Crystal  Space group  Functional  Plasmonic quality factor −ε1/ε2 at 633 nm
LaNi9In2  R-3m  ML-DFT (r2SCAN)  0.41
Si2SrZn  No. 63  ML-DFT (r2SCAN)  0.07
AlFe2Ga2RhY2  No. 216  ML-DFT (r2SCAN)  0.14
Au4MgSi3Sr2  No. 115  ML-DFT (r2SCAN)  0.14
BaAcMnS4  Cmcm  ML-DFT (r2SCAN)  0.00
CuNiIr13Rh13  P3m1  ML-DFT (r2SCAN)  0.83
NbPt3Sr2  No. 65  ML-DFT (r2SCAN)  0.07
Al2CuHf  No. 123  ML-DFT (r2SCAN)  0.01
Ca3Si2Zn  No. 62  ML-DFT (r2SCAN)  0.00
PtSbSc  No. 187  ML-DFT (r2SCAN)  0.03
LaNi2Sn  P63/mmc  ML-DFT (r2SCAN)  0.10
Al5CoTi6  No. 71  ML-DFT (r2SCAN)  0.03
Hf2Mg9Ni6Sc12W4  No. 10  ML-DFT (r2SCAN)  0.20
CuGa2Pd4Y  No. 166  ML-DFT (r2SCAN)  0.64
AgMg2Rh4Sr  No. 166  ML-DFT (r2SCAN)  0.31
Au3IrSc4  No. 123  ML-DFT (r2SCAN)  0.56
ZrMgPd2Si2  P-3m1  ML-DFT (r2SCAN)  0.02
Cu11Zn  No. 10  ML-DFT (r2SCAN)  1.78
DyRhSi  No. 189  ML-DFT (r2SCAN)  0.00
Ba2Pd5Mn5  Pmmm  ML-DFT (r2SCAN)  0.06
Cu2RhSc  No. 216  ML-DFT (r2SCAN)  0.10
In4PdYb  No. 63  ML-DFT (r2SCAN)  0.43
Y2Pt6Al  C2/m  ML-DFT (r2SCAN)  0.08
Nb4SbSr2Zn3  No. 115  ML-DFT (r2SCAN)  0.04